ML-r2SCAN+rVV10 predicts that a (010)-oriented surface of monoclinic Mg2GeSiP4 (Pc, #7) has an ionization potential of 5.55 eV. ML-r2SCAN meta-GGA gives the (010) surface of CuMgSbTe3 (Cm) a specific surface energy of 0.32 J m-2. ML-r2SCAN+rVV10 predicts that RbTmS2(10-14) covered by SnF4(001), fit 2 (remark: this method failed a lab check) has a work of separation of 0.50 J m-2. ML-r2SCAN meta-GGA predicts that a (111)-oriented surface of tetragonal Mn4WNb5 (P4/mmm, #123) has a specific surface energy of 2.91 J m-2. ML-r2SCAN+rVV10 gives orthorhombic HgCaC4 (Fmmm, #69) a shear modulus of 52 GPa. an ML model of a dielectric-dependent hybrid + SOC gives the Ba0.5Pb0.5TiO3/Ba0.5Sr0.5TiO3 heterojunction on Ba0.5Sr0.5TiO3(001) (remark: this method failed a lab check) a valence band offset ΔE_v (positive if lower in Ba0.5Sr0.5TiO3) of 0.63 eV. ML-HSE06 hybrid DFT gives the Pd self-interstitial (Pd_i) in orthorhombic PdPbP2O7 (Imma, #74) (remark: further charges may be stable) a (+1/0) defect level above the top of the valence band of 1.14 eV. ML-r2SCAN+rVV10 predicts that the (10-12) surface of K3ICl2 (P-3m1) has an ionization potential of 5.61 eV. ML-r2SCAN meta-GGA predicts that the (01-12) surface of Nd2SBr2 (R-3m) has a WF of 3.11 eV. ML-r2SCAN+rVV10 gives a (001)-oriented surface of tetragonal Zr3Nd6O2 (I4/mmm, #139) a WF of 2.68 eV. ML-r2SCAN meta-GGA gives a neutral Ga vacancy in Ru4GaAl (P-1) (Ga-rich) a ΔE_f of 2.35 eV. ML-r2SCAN meta-GGA gives amorphous Ni0.79Zr0.11Fe0.1 (remark: a learned potential made the glass) an energy of formation of -0.08 eV atom⁻¹.